* AgZn3AlS5 (space group P1): ML-r²SCAN shifted to the HSE06 gap onset of direct absorption at 1 per μm 3.4 eV
* Co₃Sb₄O₆F₆ (space group R3, rhombohedral): ML-r²SCAN+U shifted to the HSE06 gap onset of direct absorption at 1 per μm 4.2 eV
* ordered Cs₁.₅K₁.₅CaMg₂Sb₃ (space group P4/mmm, tetragonal): ML-r²SCAN+rVV10 shifted to the HSE06 gap onset of direct absorption at 1 per μm 1.9 eV
* Cs₂RbCa₂F₇ (space group P-1, triclinic): ML-r²SCAN shifted to the HSE06 gap onset of direct absorption at 1 per μm 8.6 eV